Surrogate-model predictions

| Compound | Theory | Remark | Separation work [J m-2] |
|---|---|---|---|
| Pm-3m TbMg(100) on P6/mmm YSi2(10-10) | estimated r2SCAN+rVV10 | - | 2.68 |
| rhombohedral Ca2AsI (10-14) with a rhombohedral LaCuO3 (11-20) overlayer | estimated r2SCAN+rVV10 | this method failed a lab check: work of separation | 1.71 |
| P4/mmm TiAl(101) on I4/mcm W5Si3(110) | estimated r2SCAN+rVV10 | - | 4.09 |
| Ibam Ba2ZnBi2(010) on C2/c LiTa3O8(110) | estimated r2SCAN+rVV10 | - | 0.73 |
| cubic Pd (100) with a cubic HfRu (111) overlayer | estimated r2SCAN+rVV10 | - | 4.82 |
| P63/mmc Ti(0001) on F-43m TiNiSn(110) | estimated r2SCAN+rVV10 | this method failed a lab check: work of separation | 3.92 |
| orthorhombic CaNb2O4 (100) with a cubic PaIr3 (100) overlayer | estimated r2SCAN+rVV10 | this method failed a lab check: work of separation | 2.42 |
| I4/mcm Nb5Si3(110) on I-42d CuGaTe2(110) | estimated r2SCAN+rVV10 | this method failed a lab check: work of separation | 2.33 |
| Fddd TiGe2(111) on Fm-3m TiN(100) | estimated r2SCAN+rVV10 | - | 1.08 |
| orthorhombic NaAlF4 (010) with a cubic C (110) overlayer | estimated r2SCAN+rVV10 | - | 0.31 |
| tetragonal MoO2 (100) with a hexagonal NbB2 (0001) overlayer | estimated r2SCAN+rVV10 | - | 3.86 |
| I4/mmm WSi2(101) on P4mm BaTiO3(110) | estimated r2SCAN+rVV10 | this method failed a lab check: work of separation | 1.61 |
| rhombohedral La2GeI2 (0001) with a hexagonal Be (0001) overlayer | estimated r2SCAN+rVV10 | this method failed a lab check: work of separation | 0.27 |
| Cmcm Nb2B3(010) on P43212 ZnP2(001) | estimated r2SCAN+rVV10 | this method failed a lab check: work of separation | 2.03 |
| tetragonal Ca4As2O (001) with a cubic CaF2 (110) overlayer | estimated r2SCAN+rVV10 | - | 0.65 |
| tetragonal LaOF (001) with a hexagonal Ti3Al (0001) overlayer | estimated r2SCAN+rVV10 | this method failed a lab check: work of separation | 1.46 |